Properties predicted by machine learning for known or invented materials (not first-principles results):

With ML-r2SCAN and HSE06, we obtain for Ba4La2TaSbO12 (C2/m) an εs of 30.0. With ML-r2SCAN+rVV10, we obtain for the TaN(100)/ML TiS3 junction an unrelaxed W_sep of 3.84 J m-2. Calculations on Ti5Mn4 (P-3m1) with ML-r2SCAN yield an ωp of 3.05 eV. With ML-r2SCAN+rVV10, we obtain for NaCl-type LiI(110) on an ε-GaSe(0001) substrate (remark: this method failed a lab check) a work of separation (WoS) of 0.19 J m-2. Calculations on Hf3Ti2CO12 (P2/m) with ML-r2SCAN+rVV10 yield an estimated energy band gap of 2.90 eV. Calculations on Al-site Y in GaAl3Te6 (P-1) with an ML model of the study of a defect (r2SCAN+rVV10, against HSE06's band edges, with one trapped carrier's self-interaction removed) (remark: further charges may be stable) yield a defect formation enthalpy at mid-gap EF under the growth conditions most favourable to the defect of 0.97 eV. Calculations on KBS2 (Pnma) with ML-r2SCAN yield an electron band mass of 1.84 m0. With ML-r2SCAN, we obtain for CaMgSc4S8 (Pm) an electron band mass of 0.77 m0. With ML-r2SCAN, we obtain for Co4Ga5Al3 (I-42d) an estimated energy band gap of 0.00 eV. With ML-r2SCAN, we obtain for ZnIn2SnP4 (I-4) (temperature: 300) a Tr(κL)/3 of the isotopically pure material at 300 K (BTE, r2SCAN functional) of 41 W/m-K. Calculations on amorphous Zr0.61Zn0.39O0.64N0.64 with ML-r2SCAN (remark: a learned potential made the glass) yield a dielectric constant κ (static) of 25.1. Calculations on amorphous Si77La17Ti6 oxynitride with 20% N with ML-r2SCAN (remark: a learned potential made the glass) yield a formation energy per atom of -2.65 eV atom⁻¹.